# Output of a DFT surrogate

compound, space group, system, theory, mean electron effective mass [m_e]
orthorhombic TiIn₂S₅, Pnma, carriers: electrons, "ML-HSE06 with spin-orbit coupling where it matters, over all directions", 1.10
monoclinic MnCu₂F₆, C2/m, -, ML-r2SCAN meta-GGA, 6.5
MgHfSe3, Cmc21, -, ML-r²SCAN+rVV10, 0.72
trigonal MgCaSrF₆, P3̄1c, -, ML-r2SCAN meta-GGA, 0.56
HfO(SO4), Pnma, -, ML-r2SCAN meta-GGA, 1.26
Hg15H9BrN2O, P1, -, ML-r²SCAN+rVV10, 0.47
monoclinic Sr₃Cs₂I₈, C2/m, -, ML-r²SCAN+rVV10, 0.46
C7H9BrClNO4, P-1, -, ML-r²SCAN+rVV10, 6.4
tetragonal CrInBaO₄, I4mm, -, ML-r²SCAN+U, 0.44
hexagonal RuHgSrO₅, P6₃/m, -, ML-r2SCAN meta-GGA, 6.2
monoclinic TaAg₃Ca₂O₆, C2/m, -, ML-r2SCAN meta-GGA, 0.64
cubic rubidium hexafluoroscandate (Rb₃ScF₆), Fm3̄m, -, ML-r2SCAN meta-GGA, 0.56
tetragonal Sr₄S₉O₃, I4₁md, -, ML-r²SCAN+rVV10, 1.46
tetragonal Th₃CeS₈, I4/mmm, -, ML-r²SCAN+rVV10, 16.9
monoclinic C₁₈H₁₂Sb₆O₄Zn, C2, -, ML-r²SCAN+rVV10, 2.03
C18H15AgF3NO, P1, -, ML-r²SCAN+rVV10, 5.5